{"formula": "Mg2Ca2GeSi", "sg": "P4mm, no. 99", "case": "substitutional aluminum impurity at the germanium site (Al_Ge)", "xc": "ML-r²SCAN with HSE06 band edges", "remark": "further charges may be stable", "transition level above valence band (0/-1) [eV]": 0.04}
{"formula": "tetragonal TaP (001)/rhombohedral CaCN2 (01-12) stack", "xc": "ML-r²SCAN+rVV10 with HSE06 band edges", "remark": "this method failed a lab check", "electron barrier [eV]": 1.63}
{"formula": "cubic NdZn (110)/cubic Y3Al5O12 (110) stack", "xc": "ML-r²SCAN+rVV10 with HSE06 band edges", "remark": "this method failed a lab check; 4f levels left out", "electron barrier [eV]": 1.37}
{"formula": "amorphous Si85W9Ni6 oxide", "xc": "ML-r²SCAN", "remark": "a learned potential made the glass", "static dielectric constant": 4.34}
{"formula": "65.9SrO-19.8Al2O3-14.4SiO2 glass (mol%)", "xc": "ML-r²SCAN", "remark": "a learned potential made the glass", "formation energy [eV/atom]": -3.17}
{"formula": "cubic VRh3 (111) grown on hexagonal Dy (0001)", "xc": "ML-r²SCAN+rVV10", "remark": "this method failed a lab check", "work of separation [J/m²]": 4.11}
{"formula": "Y9SbPt16Se4", "sg": "Pca2_1, no. 29", "xc": "ML-rev-vdW-DF2", "formation energy [eV per atom]": -1.17}
{"formula": "MnGeTe2", "sg": "C2/c, no. 15", "case": "T = 300 K", "xc": "ML-r²SCAN+rVV10", "isotopically pure lattice thermal conductivity [W/(m K)]": 1.24}